The numbers that follow are not calculations or measurements: all are machine-learned estimates of what the specified method would give. Some random noise has been added.

The predicted pair dissociation energy (energy needed to split the neutral pair into isolated neutral defects) for O on the As sublattice directly beside Hf at an interstitial site in In0.5Ga0.5As, with In and Ga in alternate (001) planes (the real alloy is mostly random), using estimated HSE06, is 1.6 eV.
The estimated HSE06 number for the binding energy of a single Se atom replacing O paired with N occupying one O site at nearest-neighbour distance in wurtzite BeO (remark: all defects neutral) is about 2.1 eV.
In this work, the pair stabilization energy (energy saved by combining two neutral defects into a neutral complex) for the Bi_O substitutional defect as a nearest neighbour of interstitial Na in monoclinic HfO2 at the estimated HSE06 level is 2.8 eV.
For a system consisting of the first-neighbour pair formed by one Nb atom in an interstitial position and the Zr_Al substitutional defect in rhombohedral LaAlO3, the estimated HSE06 binding energy (energy released when two neutral defects form a neutral pair) is about 0.99 eV.
With exchange and correlation described by estimated HSE06, the defect-pair binding energy (all species neutral, positive for attraction) for 3C-SiC with Ge occupying one Si site sitting right next to a single Nb interstitial is 0.8 eV.
For the binding energy (drop in energy from two distant neutral defects to one neutral pair) for a defect pair in ZrSiO4 with a vacancy left by a missing O atom next to S on the O sublattice, the estimated HSE06 value is 0.4 eV.
In the case of a single Sc interstitial in the first coordination shell of S substituting for O in ZrO2 (P21/c), the pair binding energy (energy of the isolated neutral defects minus that of the neutral pair) from estimated HSE06 is 0.13 eV.
For Li on the Al sublattice directly beside an interstitial C atom in θ-Al2O3 (remark: all defects neutral), the estimated HSE06 binding energy is 4.26 eV.
What does estimated HSE06 give for the association energy (energy released on pairing, with all species neutral) of an extra Ti atom between lattice sites and the Zn interstitial on neighbouring sites in zinc-blende GaAs? 1.1 eV.
Our estimated HSE06 estimate of the binding energy (neutral pair relative to its separate neutral parts, positive if bound) for the 1NN complex of interstitial Na with substitutional Pd on the Ga site in GaP (F-43m) is 0.8 eV.
For the neutral binding energy (referenced to the two isolated neutral defects, positive if pairing is favoured) of the Bi_B substitutional defect as a nearest neighbour of Zr substituting for B in bulk hexagonal BN, estimated HSE06 yields 2.0 eV.
In the case of InP containing one Cl atom in an interstitial position and the Au-on-In substitution as nearest neighbours, the defect-pair binding energy (all species neutral, positive for attraction) from estimated HSE06 is 0.72 eV.
The estimated HSE06 number for the defect-pair binding energy (all species neutral, positive for attraction) of InGaAs2 (P-4m2) in which a vacancy left by a missing In atom has captured a single Li interstitial is about 1.97 eV.
With the estimated HSE06 functional, the binding energy (energy released when two neutral defects form a neutral pair) for crystalline InGaZnO4, with Ga and Zn ordered in rows with the S_i defect sitting right next to the Ga monovacancy works out to 6.6 eV.
Estimated HSE06 | a pair of adjacent defects in 4H-SiC comprising the Pd_i defect and the Ti interstitial | neutral complex binding energy | about 2.5 eV
